Properties predicted by machine learning for materials that may not exist:

We ran ML-r²SCAN+U on As6 Cr2 Ni1 O24 Ti3 [P1, #1] and found that its log moment slope with log volume is 0.08.
When Cd1 Mo2 O7 Pd1 [C2/c, #15] is calculated with ML-r²SCAN, the log moment slope with log volume is 0.12.
When Ni3CoLi4 [P4/mmm] is calculated with ML-r²SCAN, the log moment slope with log volume is 0.65.
When Tl2CrF4 [P21/c] is calculated with ML-r²SCAN+U, the log moment slope with log volume is 0.01.
When Dy1 O6 V2 Yb1 [P2₁, #4] is calculated with ML-r²SCAN+U (remark: 4f moments left out), the log moment slope with log volume is 0.21.
When Ge2 Ni3 O16 Rh3 [Cm, #8] is calculated with ML-r²SCAN+U, the log moment slope with log volume is 1.05.
When Co12 Cr1 V3 [P4/mmm, #123] is calculated with ML-r²SCAN, the log moment slope with log volume is 2.05.
We ran ML-r²SCAN on La2MnRh2 [Immm] and found that its log moment slope with log volume is 0.48.
When Ga5 Mn16 Sn4 Ti15 [P4₂/mmc, #131] is calculated with ML-r²SCAN, the log moment slope with log volume is 1.37.
We ran ML-r²SCAN+U+rVV10 on CsCr(NH3)6(BrO4)2Br2 [R-3] and found that its log moment slope with log volume is 0.00.
We ran ML-r²SCAN+U on F10 Fe5 Ge1 O1 [Pmn2₁, #31] and found that its log moment slope with log volume is 0.04.
When Cr1 Cu1 Se3 Sr1 [P2₁/m, #11] is calculated with ML-r²SCAN, the log moment slope with log volume is 0.36.
We ran ML-r²SCAN on Mn1 Rh2 V1 [P4/mmm, #123] and found that its log moment slope with log volume is 1.16.
We ran ML-r²SCAN on Ca1 Sn1 V1 [P4/nmm, #129] and found that its log moment slope with log volume is 1.02.
When Ba6 Co2 Pd1 [P-31m, #162] is calculated with ML-r²SCAN, the log moment slope with log volume is 0.33.
We ran ML-r²SCAN+U on Li3 Nb2 Ni1 O8 [R3m, #160] and found that its log moment slope with log volume is 0.73.